Estimates from a network trained on simulations

Crystal; Method; Remark; W_sep [J/m²]
orthorhombic ruthenium diboride (110) on top of orthorhombic strontium pyrotantalate (010); ML-r2SCAN+rVV10; this method failed a lab check; 0.90
orthorhombic osmium diphosphide (010) on top of cubic YPt3(110); ML-r2SCAN+rVV10; this method failed a lab check; 3.43
cubic strontium titanate (100) on top of triclinic HZO(001) [baddeleyite (001)]; ML-r2SCAN+rVV10; this method failed a lab check; 2.20
monoclinic bismuth oxide (010) on top of cubic scandium oxide (100), fit 2; ML-r2SCAN+rVV10; this method failed a lab check; 1.44
rhombohedral RbNdO2(0001) on top of corundum-type Mg4Nb2O9(0001); ML-r2SCAN+rVV10; this method failed a lab check; 0.92
monoclinic Ni3Sn4(001) on top of tetragonal CoPt(001); ML-r2SCAN+rVV10; this method failed a lab check; 3.27
hexagonal neodymium(0001) on top of cubic barium oxide (100); ML-r2SCAN+rVV10; this method failed a lab check; 1.09
delafossite PtCoO2(0001) on top of α-BaCu2Se2(001); ML-r2SCAN+rVV10; this method failed a lab check; 3.35
P63/mmc Ho(0001) on Pnma SnS(100); ML-r2SCAN+rVV10; this method failed a lab check; 2.40
rosiaite-type lead metaantimonate (11-20) on top of loellingite iron diarsenide (010); ML-r2SCAN+rVV10; this method failed a lab check; 1.18
tetragonal Zr3GeO8(101) on top of tetragonal InGaP2(100) [zincblende (110)]; ML-r2SCAN+rVV10; this method failed a lab check; 0.98
tetragonal BaNb7O9(001) on top of cubic titanium nitride (100), fit 2; ML-r2SCAN+rVV10; this method failed a lab check; 1.80
tetragonal rubidium azide (101) on top of monoclinic gallium oxide (100); ML-r2SCAN+rVV10; this method failed a lab check; 0.55
rhombohedral antimony(01-15) on top of orthorhombic ZrGeTe4(010); ML-r2SCAN+rVV10; this method failed a lab check; 0.26
P4/nmm LaCuOS(001) on Fm-3m ZrO2(110); ML-r2SCAN+rVV10; this method failed a lab check; 1.39
hexagonal Zr5Ge3(10-10) on top of cubic niobium monoxide (100), fit 2; ML-r2SCAN+rVV10; this method failed a lab check; 3.67